Estimates, from a fitted model

ML-estimated Debye temperature [K]:
NaZnCeP2: 300
PtCu4Y: 300
Ta3Ru7: 351
Sr2GaBrN2: 289
Mo1.38Pt0.62: 368
Mn6YSi6: 655
Ba0.6Sr0.4Pb3: 128
V0.93Ta0.07: 350
CuC6N3BrO2: 207
TaTe1.8O0.2: 160
GdSbIr: 225
Sn2Zn3Te6: 178
PtRu2GdC: 296
NiGdSi: 291
Nb5P4Al4: 497
Be13Pr: 890
LaCuGa2.85B0.15 [I4mm]: 332
Ti0.98Ga0.02O2: 735
LuCB2Os2: 330
SmN2: 409
Ga2SrAs2: 292
AsW4O14: 354
Mn0.96Cr0.04Se: 214
CeB2: 547